Machine-learning estimates, not calculations

I4/mcm Co2B(211) on P-6m2 LiPd(10-10) was studied in surrogate r2SCAN+rVV10, where its work of separation equals 3.53 J/m².